Crystal & Space group & Case & Theory & Remark & Transition level above valence band (+1/0) [eV] \\
\hline
SrGeAsP & I212121 & Ge vacancy & ML-r2SCAN+rVV10 with HSE06 band edges & further charges may be stable & 0.19 \\
GeSiSe₃ & P2₁/c, no. 14 & Si-on-Ge antisite & ML-r2SCAN+rVV10 with HSE06 band edges & further charges may be stable & 0.48 \\
Ba2ZrO4 & I4/mmm & F on O's site & ML-hybrid DFT (HSE06) & further charges may be stable & 4.67 \\
Ga₂InP₃ & Cc, no. 9 & P vacancy & ML-DD-RSH-CAM & further charges may be stable & 1.12 \\
InAgSeS & Cc, no. 9 & Ag-site Ca & ML-r2SCAN+rVV10 with HSE06 band edges & further charges may be stable & 1.19 \\
Ag2ZnSiSe4 & I-4 & Si on Zn's site & ML-r2SCAN with HSE06 band edges & further charges may be stable & 1.17 \\
V₇SbO₂₀ & P1, no. 1 & vanadium-site Mo & ML-DD-RSH-CAM & further charges may be stable & 2.73 \\
NpLiRbSe₃ & Cmcm, no. 63 & Np vacancy & ML-hybrid DFT (HSE06) & further charges may be stable & 0.61 \\
RuTiTe & F4̄3m, no. 216 & Ru vacancy & ML-r2SCAN with HSE06 band edges & further charges may be stable & 1.09 \\
TaEuNa₅P₄ & Cc, no. 9 & P-site S & ML-hybrid DFT (HSE06) & further charges may be stable & 1.22 \\
InAuZr & F4̄3m, no. 216 & In-site Mn & ML-hybrid DFT (HSE06) & further charges may be stable & 0.01 \\
Hg2P2O7·2H2O & P-1 & La on Hg's site & ML-r2SCAN with HSE06 band edges & further charges may be stable & 3.26 \\
PbNaB₅O₉ & P2₁/c, no. 14 & O-site N & ML-DD-RSH-CAM & further charges may be stable & 1.98 \\
TlCaO₂Cl & Cmcm, no. 63 & Tl-on-Ca antisite & ML-hybrid DFT (HSE06) & further charges may be stable & 2.05 \\
ZnRa₂N₂ & I4/mmm, no. 139 & N vacancy & ML-r2SCAN with HSE06 band edges & further charges may be stable & 1.18 \\
YVO4 & I41/a & Mo on V's site & ML-hybrid DFT (HSE06) & further charges may be stable & 3.46 \\